{"compound": "SrCaPd2", "space_group": "Cmcm, orthorhombic", "method": "ML-r2SCAN meta-GGA", "interband ε2 (1.5 eV)": 16.5}
{"compound": "Cs2PdCl2F4", "space_group": "I4/mmm, tetragonal", "method": "ML-r²SCAN+rVV10", "universal anisotropy index": 1.01}
{"compound": "LaMn2Ir3", "space_group": "P6/mmm, hexagonal", "method": "ML-r2SCAN meta-GGA", "interband ε2 (1.25 eV)": 40.0}
{"compound": "Ta5Ga2P3", "space_group": "R-3m, rhombohedral", "method": "ML-r²SCAN+rVV10", "volume [Å³ per atom]": 16.5}